Within ML-DD-RSH-CAM, Sc on Be's site in Be2GeSiP4 (space group I-4) (remark: further charges may be stable) is found to have a trap depth E$_c$ − E$_t$ (-1/0) of 0.01 eV.

Within ML-r2SCAN, HfZr3Ti5Mn5Pt4 (space group Fmm2) is found to have an optical absorption per unit volume of a small spherical particle in water between 400 and 700 nm of 13.4 μm²/μm³.